Compound, Symmetry, Method, Shear modulus [GPa]
Sc5Pt4Si6, Pmm2, ML-DFT (r2SCAN), 73
orthorhombic TlCuGeP8S15, "Pca2_1, No. 29", ML-DFT (r2SCAN), 8
tetragonal Ce2O2BrCl, "P4mm, No. 99", ML-DFT (r2SCAN), 33
monoclinic KV5Se8, "Cm, No. 8", ML-DFT (r2SCAN), 33